Approximate values from a learned model for known or invented materials (not first-principles results):

With ML-r²SCAN+rVV10, we obtain for Mo2N(100) covered by Cd(0001) (remark: this method failed a lab check) a work of separation of 1.88 J m⁻².

With ML-r²SCAN+rVV10, we obtain for Ca5Sb9O4F11 (I4/mcm) (at 300 K) an isotopically pure lattice thermal conductivity of 1.40 W/(m K).

With an ML model of the study of a defect (r²SCAN, against HSE06's band edges), we obtain for P incorporated on the S sublattice in K2Pt3S4 (#69) (remark: further charges may be stable) a ΔE_f of the defect at midgap under optimal growth conditions for its formation of 1.14 eV.

Calculations on tetragonal CoSn2(101) on a rhombohedral IrF3(0001) substrate with ML-r²SCAN+rVV10 with HSE06 band edges (remark: this method failed a lab check) yield a Φ_Bn of 2.11 eV.

Calculations on Ac2HgO4 (#12) with ML-r2SCAN meta-GGA yield an ε_∞ of 4.11.

With ML-r²SCAN+rVV10 with HSE06 band edges, we obtain for a Se vacancy in RbSe (#160) (remark: further charges may be stable) a charge-state transition level (-/0) referenced to the VBM of 1.82 eV.

Calculations on the (Sr_Co + Co_Sr) defect complex in Sr3CoScO6 (#167) (charge: 0) with ML-r²SCAN+U yield a swap energy ΔE_swap for two nearby atoms of 4.32 eV.

Calculations on MoB(110) covered by TiAl(101) with ML-r²SCAN+rVV10 (remark: this method failed a lab check) yield a work of separation of 3.98 J m⁻².